Estimated by a model fitted to DFT

Ta₄AlC₃(0001) on a ZnCN₂(110) substrate | ML-predicted r²SCAN+rVV10 (remark: this method failed a lab check: work of separation) | W_sep 1.5 J m-2
P4/mmm CoPt(101) on P-3m1 Zr5Te6(10-11) | ML-predicted r²SCAN+rVV10 | W_sep 1.6 J m-2
ThTe(110) on a cubic CdSe(110) substrate | ML-predicted r²SCAN+rVV10 (remark: this method failed a lab check: work of separation) | W_sep 1.1 J m-2
P-4m2 HgCdTe2(100) [zincblende (110)] on R-3m RbHoSe2(10-14) | ML-predicted r²SCAN+rVV10 | W_sep 0.4 J m-2
Ccce AuSn4(001) on P-3m1 Ba5Ta4O15(0001) | ML-predicted r²SCAN+rVV10 (remark: this method failed a lab check: work of separation) | W_sep 0.5 J m-2
W₂C(010) on a GdAlO₃(001) substrate | ML-predicted r²SCAN+rVV10 (remark: this method failed a lab check: work of separation) | W_sep 2.6 J m-2
I4/mmm HfH2(112) on P63/mmc Lu(10-10) | ML-predicted r²SCAN+rVV10 | W_sep 2.7 J m-2
Co₂Si(100) on a Ni(100) substrate | ML-predicted r²SCAN+rVV10 | W_sep 4.4 J m-2